Estimated by a model fitted to DFT

| Compound | Method | Work of separation [J/m²] |
|---|---|---|
| tetragonal Ga2AsP(001) [zincblende (100)]/tetragonal Cu2CdGeSe4(001) stack | surrogate r2SCAN+rVV10 | 1.56 |
| half-Heusler NdPdBi(110)/tetragonal SrS2(112) stack | surrogate r2SCAN+rVV10 | 1.3 |